Machine-learning estimates, not calculations

{"formula": "titanium diboride (0001) (P6/mmm)/TbMg(111) (Pm-3m)", "xc": "ML-predicted r²SCAN+rVV10", "W_sep [J/m^2]": 4.21}
{"formula": "chromium monoboride (010) (Cmcm)/Ca4Bi2O(001) (I4/mmm)", "xc": "ML-predicted r²SCAN+rVV10", "remark": "this method failed a lab check: work of separation", "W_sep [J/m^2]": 1.59}
{"formula": "ferric oxide (10-11) (R-3c)/calcium oxide (100) (Fm-3m)", "xc": "ML-predicted r²SCAN+rVV10", "W_sep [J/m^2]": 1.31}
{"formula": "TiRe(110) (Pm-3m)/BaMg2P2(0001) (P-3m1)", "xc": "ML-predicted r²SCAN+rVV10", "remark": "this method failed a lab check: work of separation", "W_sep [J/m^2]": 1.99}
{"formula": "thallium(0001) (P63/mmc)/vanadium phosphide (10-10) (P63/mmc)", "xc": "ML-predicted r²SCAN+rVV10", "W_sep [J/m^2]": 1.11}
{"formula": "Pnma NiGe(101) on Fm-3m Ni(111)", "xc": "ML-predicted r²SCAN+rVV10", "W_sep [J/m^2]": 3.77}
{"formula": "P6/mmm LaCu2(10-10) on Cmcm BaPd(010)", "xc": "ML-predicted r²SCAN+rVV10", "W_sep [J/m^2]": 1.71}
{"formula": "Fm-3m CaF2(110) on F-43m SiC(110)", "xc": "ML-predicted r²SCAN+rVV10", "W_sep [J/m^2]": 1.24}
{"formula": "C2/m CuAl(11-2) on Pm-3m TiTc(110)", "xc": "ML-predicted r²SCAN+rVV10", "W_sep [J/m^2]": 4}
{"formula": "Sc3InN(100) (Pm-3m)/silver metasilicate (001) (P212121)", "xc": "ML-predicted r²SCAN+rVV10", "remark": "this method failed a lab check: work of separation", "W_sep [J/m^2]": 2.98}
{"formula": "germanium selenide (001) (Pnma)/aluminum arsenide (100) (F-43m)", "xc": "ML-predicted r²SCAN+rVV10", "W_sep [J/m^2]": 0.96}
{"formula": "copper(110) (Fm-3m)/AlTi4N3(0001) (P63/mmc)", "xc": "ML-predicted r²SCAN+rVV10", "W_sep [J/m^2]": 4.25}
{"formula": "film of silver(111) on Ti-terminated titanium tin carbide (0001)", "xc": "ML-predicted r²SCAN+rVV10", "remark": "this method has passed no lab check, and failed one on pairs that react", "W_sep [J/m^2]": 3.26}
{"formula": "P4/mmm TiAlN2(110) [rock salt (100)] on Pmmn Cu3Al(021)", "xc": "ML-predicted r²SCAN+rVV10", "W_sep [J/m^2]": 1.61}
{"formula": "film of CuZn(110) on potassium magnesium fluoride (110)", "xc": "ML-predicted r²SCAN+rVV10", "remark": "this method failed a lab check: a work of adhesion's change between two substrates", "W_sep [J/m^2]": 0.43}
{"formula": "diplatinum silicide (101) (I4/mmm)/lead(111) (Fm-3m)", "xc": "ML-predicted r²SCAN+rVV10", "W_sep [J/m^2]": 1.92}